This document contains no calculations or measurements, only machine-learned estimates of what each named method would give. Some random noise has been added.

For a substitutional Ag atom in the first coordination shell of the Sn_Si substitutional defect in Si (remark: all defects neutral), the binding energy expected from ML-estimated HSE06 is 0.21 eV.
ML-estimated HSE06 neutral-pair binding energy for the O monovacancy directly beside Sb on the O sublattice in ZrSiO4: 3.6 eV.
Based on ML-estimated HSE06, the binding energy (cost of moving the two defects far apart, all species neutral) for the S vacancy directly beside a single Pd interstitial in ZnS (F-43m) is estimated at 3.7 eV.
The predicted interfacial work of separation for the Mo(110)/HfO2(101) (tetragonal zirconia structure) boundary decorated with O at a coverage of 3/4 ML (remark: not checked against measurements), using ML-estimated r2SCAN, is 1.15 J/m².
The ML-estimated r2SCAN+rVV10 result for the work of separation of Bi(0001) on NiSi(011) (MnP structure) with an amount of Al equivalent to 1.29 ML between them (remark: this method has passed no lab check, and failed one on pairs that react) is 1.2 J/m².
Property: relaxed film-substrate work of separation; system: the W(110)/S-ended Ti2SC(0001) (211 MAX structure) interface after the addition of 1.1e15 O atoms per square centimetre (remark: this method has passed no lab check, and failed one on pairs that react); ML-estimated r2SCAN+rVV10 value: about 0.6 J/m².
